Compound; Symmetry; System; Functional; Result
orthorhombic Tb₂Au₂Cd(010); #65; -; an ML model of the study of adsorption in HSE06+D4 (starting from r2SCAN's structures); Cl adsorption energy (HSE06+D4) -2.67 eV
rhombohedral Mg₃Al₄C₄S(0001); #166; -; an ML model of the study of adsorption in HSE06+D4 (starting from r2SCAN's structures); H adsorption energy (HSE06+D4) 0.52 eV
tetragonal LiFe₇Ir₂₄(102); #139; -; an ML model of the study of adsorption in HSE06+D4 (starting from r2SCAN's structures); HSE06-D4 adsorption energy of CO -2.59 eV
Mn3CoNi3; R-3m; (01-12) surface; an ML model of the study of adsorption in HSE06 (starting from r2SCAN's structures); E_ads of CO (HSE06) -1.91 eV
hexagonal Nb₂GaCuAu₃(10-10); #174; -; an ML model of the study of adsorption in HSE06 (starting from r2SCAN's structures); adsorption energy E_ads of H at the HSE06 level -0.80 eV
rhombohedral Sr₂CaZn₂Ge₂(0001); #166; -; ML-RPBE; DFT-RPBE HCOO adsorption energy -3.01 eV
rhombohedral Ti₅BiMo₆Pd(01-18); #166; -; ML-RPBE; DFT-RPBE adsorption energy E_ads of N -2.39 eV
cubic VSn₃(111); #221; -; ML-RPBE; DFT-RPBE CO adsorption energy -0.92 eV
orthorhombic PtAuInBi(210); #25; -; ML-DFT (r2SCAN); O adsorption energy (r2SCAN) 1.25 eV
rhombohedral AuSn₅Ge(01-12); #160; -; ML-DFT (r2SCAN); O adsorption energy (r2SCAN) 0.31 eV
Zr6Ga3Ru5C7; P63/mmc; (10-10) surface; ML-DFT (r2SCAN); O adsorption energy (r2SCAN) -1.60 eV
cubic HfVTc₂(331); #225; -; ML-RPBE; DFT-RPBE CO adsorption energy -2.21 eV
Pt5Se4; P21/c; (001) surface; ML-DFT (r2SCAN); OOH adsorption energy using the regularized-restored SCAN (r²SCAN) functional 4.12 eV
Ag2SiSe3; Imm2; (010) surface; ML-DFT (r2SCAN); NH₃ adsorption energy using the regularized-restored SCAN (r²SCAN) functional -0.88 eV
orthorhombic LiCu₃S₂(011); #72; -; an ML model of the study of adsorption in HSE06 (starting from r2SCAN+rVV10's structures); E_ads of CO (HSE06) -0.59 eV
HfZrCN; R3m; (11-20) surface; ML-DFT (r2SCAN); F adsorption energy (r2SCAN) -2.54 eV
trigonal La₂Cu₆Sn(10-10); #164; -; ML-RPBE; DFT-RPBE adsorption energy E_ads of H -0.37 eV
triclinic YFe₁₅InSi₁₅O₄₈(130); #1; -; ML-RPBE; DFT-RPBE adsorption energy E_ads of Cl -1.32 eV
tetragonal Mg₂VO₄(103); #139; -; ML-RPBE; DFT-RPBE adsorption energy E_ads of N 0.97 eV
tetragonal GdRu₄Sn₄Sb₂(112); #121; -; ML-DFT (r2SCAN); O adsorption energy (r2SCAN) -0.78 eV
orthorhombic Ba₃AgAu(001); #62; -; ML-RPBE; DFT-RPBE adsorption energy E_ads of H -0.39 eV
triclinic Y₁₂Sc₅Sb₅S₂(100); #2; -; an ML model of the study of adsorption in HSE06 (starting from r2SCAN's structures); adsorption energy E_ads of Cl at the HSE06 level -3.34 eV
orthorhombic Na₂AuAs(100); #63; -; an ML model of the study of adsorption in HSE06 (starting from r2SCAN's structures); adsorption energy E_ads of H at the HSE06 level 0.89 eV
C8F8; I41/a; (100) surface; ML-RPBE; DFT-RPBE adsorption energy E_ads of N 2.20 eV